Properties predicted by machine learning for known or invented materials.

Sc2PaSb (space group P42/mmc, no. 131) was studied in ML-DFT-r2SCAN, where its shear modulus G equals 43 GPa.
Within ML-r2SCAN+rVV10, bilayer BaNiF4 (remark: this method failed a lab check) is found to have a work of separation of 0.36 J/m^2.
A (0001) slab of Be15CrS16 (space group R3m, no. 160) was studied in ML-DFT-r2SCAN, where its surface energy per unit area equals 0.8 J/m^2.
Within ML-r2SCAN+rVV10, Ni(111) bonded to C-terminated W2C(110) (remark: this method failed a lab check) is found to have a work of separation of 3.7 J/m^2.
Within ML-r2SCAN with HSE06's shift, amorphous Al39Sc25Hf22Si14 oxynitride with 35% N (remark: a learned potential made the glass; this method failed a lab check) is found to have an estimated band gap energy by the Tauc method of 4.1 eV.
A (1 1 1) slab of SrBiGaGeO6 (space group Pc, no. 7) was studied in ML-r2SCAN+rVV10, where its surface energy per unit area equals 1.2 J/m^2.
Within ML-r2SCAN with HSE06 band edges, the Si(111)/NbAl3 interface, with Sn segregated at the interface (remark: this method failed a lab check) is found to have a barrier height ΦBn of 0.5 eV.
Within ML-PBEsol+SOC, LaNi2B (space group P6222, no. 180) is found to have a resistivity ρ at 300 K of 62 μΩ·cm.
Within ML-DFT-HSE06, Sr5Fe4S11 (space group Pmn21, no. 31) is found to have an ε_inf of 5.6.
Pt(111) on top of LaCuOSe(101) was studied in ML-r2SCAN+rVV10 with HSE06 band edges (remark: this method failed a lab check), where its barrier height ΦBn equals 2.0 eV.
Within ML-DFT-r2SCAN, the (10-14) surface of Ac2SmYO7 (space group P31) is found to have an Ead of F using r²SCAN of -0.4 eV.
Within ML-r2SCAN+rVV10 with HSE06 band edges, Ce(111) on BaO-ended BaZrO3(001) (cubic perovskite structure) is found to have a barrier height ΦBn of 0.5 eV.